Estimates, from a fitted model

# ML-estimated volume per atom [Å³]; ML-estimated formation enthalpy [eV/atom]; ML-estimated bulk modulus K [GPa]
platinum(IV) sulfate: 12.97 -1.08 32.6
MnCr₀.₅₆Sb₁.₄₄Te₄ (R3̄m): 28.5 -0.30 32.8
Zn3Fe2As4H24C6O12: 10.38 -0.75 26.5
Ga₂Ag: 17.74 -0.04 80
KDyS₄: 23.6 -1.45 44.2
Ta₃Ni₂H₅C₅N₂S₁₂ (Pna2₁): 18.89 -0.32 20.9
Ho0.85La0.15N: 14.96 -1.88 169
RbKS (P4/nmm): 33.7 -1.29 20.2
LiH₃AsNO₃: 10.45 -1.15 25.6
VPb₂Te₂ClO₈: 16.33 -1.52 40.5
CsNdGeS₄: 28.0 -1.52 24.0
RhC₃S₃ (P2₁/c): 19.81 0.09 19.0
MnCrAgSe₄ (Imma): 21.4 -0.54 63
Cs₂ZnH₈Ge₂O₁₀: 12.82 -1.50 28.1
NaGa(MoO₄)₂: 14.33 -2.07 48.4
Ge0.9Sn0.1Te: 27.7 -0.22 35.3
TlCrF₄ (Pnma): 15.13 -2.62 45.6
Mg₂ZnH₄W₂O₈: 10.15 -1.86 81
LaCCs₂Cl (Cmcm): 35.3 -0.92 20.3
CsLiH₄SeO₅: 13.24 -1.34 19.0
Ti₄.₉₅Hf₀.₀₅Si₃ (P6₃/mcm): 15.58 -0.80 139
V₂CuNiO₇: 12.15 -1.92 80
AlZnGaS₄: 20.9 -1.14 54
BaIr₂Ge₂: 20.8 -0.65 77
SrW₂S₂O₁₁: 14.09 -2.03 41.1
H5I11BrF2: 30.0 -0.30 10.5
Li₂TiSi₄H₄O₁₃: 10.90 -2.51 47.2
Ta₂Ti₄H₁₀Cl₈O₃: 15.42 -1.31 20.0
Mg2Pt12Ge7: 15.85 -0.52 178
SrCdS₂O₆: 14.73 -1.93 45.5
GaC3S2NCl5: 23.1 -0.39 9.6
NbSeF₃: 17.74 -2.54 26.3